Surrogate-model predictions for materials that may not exist

Zn3Ru2PdSb3 (P63mc) by ML-r²SCAN -> compressional wave velocity 4.58 km s⁻¹
LaTa5Mo4 (P4/mmm) by ML-r²SCAN -> compressional wave velocity 4.37 km s⁻¹
Ge6RhBi2 (P-62m) by ML-r²SCAN -> compressional wave velocity 3.31 km s⁻¹
Mg2GaGe4 (Amm2) by ML-r²SCAN -> compressional wave velocity 4.57 km s⁻¹